At the ML-DFT (r2SCAN) level, Vac(S) (q = 0) in Li6Zn3Ge3Se4S8 (P-31m) (in the sulfur-rich limit) shows an E_f of 1.65 eV.

At the ML-DFT (r2SCAN) level, Vac(P) (q = 0) in SrNi2PN (P4/nmm) (in the phosphorus-rich limit) shows an E_f of 2.73 eV.

At the ML-DFT (r2SCAN) level, Vac(O) (q = 0) in Sr4Al2O6(O2) (P1) (in the oxygen-rich limit) shows an E_f of 0.74 eV.

According to ML-r²SCAN+U, a neutral O vacancy in Sr2Ta2AlInO10 (C2/c) (O-rich) has an E_f of 4.92 eV.

At the ML-r²SCAN+rVV10 level, Vac(Cl) (q = 0) in Na3La5Cl18 (P-6) (in the chlorine-rich limit) shows an E_f of 4.11 eV.

According to ML-DFT (r2SCAN), Vac(Pt) (q = 0) in SrCaPt (P21/c) (in the platinum-rich limit) has an E_f of 2.51 eV.

At the ML-r²SCAN+rVV10 level, Va(Rh) (q = 0) in V2RhS5 (Cmcm) (in the rhodium-rich limit) shows an E_f of 2.07 eV.

At the ML-r²SCAN+rVV10 level, Vac(Ga) (q = 0) in GdPu4GaBi5 (C2/c) (in the gallium-rich limit) shows an E_f of 1.01 eV.

According to ML-DFT (r2SCAN), Vac(C) (q = 0) in Zr2CAl (P63/mmc) (in the carbon-rich limit) has an E_f of 3.11 eV.

At the ML-r²SCAN+rVV10 level, a neutral Mg vacancy in MgBeSe2 (I-42d) (Mg-rich) shows an E_f of 5.25 eV.

According to ML-r²SCAN+U, Vac(Ru) (q = 0) in Si4Ru3O10 (Cmce) (in the ruthenium-rich limit) has an E_f of 0.92 eV.

At the ML-DFT (r2SCAN) level, a neutral Mo vacancy in SrMoSi (Pnma) (Mo-rich) shows an E_f of 1.53 eV.

At the ML-DFT (r2SCAN) level, Vac(B) (q = 0) in MnBe4B2P (I4/mcm) (in the boron-rich limit) shows an E_f of 1.47 eV.

At the ML-DFT (r2SCAN) level, Va(Zr) (q = 0) in ZrMn4V2Ge6 (P42/mmc) (in the zirconium-rich limit) shows an E_f of 3.05 eV.

According to ML-DFT (r2SCAN), Vac(N) (q = 0) in In5Al7N7 (P3m1) (in the nitrogen-rich limit) has an E_f of 3.57 eV.

At the ML-DFT (r2SCAN) level, Vac(Sn) (q = 0) in Sr2IrSn8 (P4/mmm) (in the tin-rich limit) shows an E_f of 0.52 eV.

According to ML-r²SCAN+rVV10, a neutral Zn vacancy in PtCu2Zn6 (Imma) (Zn-rich) has an E_f of 0.76 eV.

According to ML-DFT (r2SCAN), Vac(Cu) (q = 0) in NiCuF4 (I4/mcm) (in the copper-rich limit) has an E_f of 4.35 eV.

At the ML-DFT (r2SCAN) level, Vac(B) (q = 0) in NbMnB (Pmma) (in the boron-rich limit) shows an E_f of 2.71 eV.

At the ML-DFT (r2SCAN) level, Vac(In) (q = 0) in CdIn4As4Se (Pmn21) (in the indium-rich limit) shows an E_f of 3.48 eV.

According to ML-r²SCAN+rVV10, a neutral S vacancy in Y3CuSnS7 (P63) (S-rich) has an E_f of 1.67 eV.

At the ML-r²SCAN+rVV10 level, a neutral Zn vacancy in Ba2AgZn7 (Amm2) (Zn-rich) shows an E_f of 0.50 eV.

According to ML-DFT (r2SCAN), Vac(Mo) (q = 0) in Y12Fe5Mo15 (F-43m) (in the molybdenum-rich limit) has an E_f of 1.45 eV.

According to ML-DFT (r2SCAN), Vac(O) (q = 0) in Y2Zr2O7 pyrochlore (in the oxygen-rich limit) has an E_f of 5.73 eV.

According to ML-DFT (r2SCAN), Vac(N) (q = 0) in KMgTaW2N6 (P-3m1) (in the nitrogen-rich limit) has an E_f of 1.91 eV.

At the ML-DFT (r2SCAN) level, Vac(O) (q = 0) in Sc3Ga5O12 (Ia-3d) (in the oxygen-rich limit) shows an E_f of 4.45 eV.

According to ML-DFT (r2SCAN), Vac(Sn) (q = 0) in NaBaSn (Pnma) (in the tin-rich limit) has an E_f of 1.48 eV.

According to ML-DFT (r2SCAN), a neutral B vacancy in YRh2B2O (I4/mmm) (B-rich) has an E_f of 0.82 eV.

At the ML-DFT (r2SCAN) level, Vac(Po) (q = 0) in Ca15PoS14 (P-3m1) (in the polonium-rich limit) shows an E_f of 2.24 eV.

According to ML-DFT (r2SCAN), Vac(Ge) (q = 0) in SiGe7 (P-43m) (in the germanium-rich limit) has an E_f of 2.86 eV.

At the ML-DFT (r2SCAN) level, Vac(Ga) (q = 0) in GaRuO4 (P21/c) (in the gallium-rich limit) shows an E_f of 7.60 eV.

According to ML-DFT (r2SCAN), Vac(N) (q = 0) in ZrTiZnN (P63mc) (in the nitrogen-rich limit) has an E_f of 4.75 eV.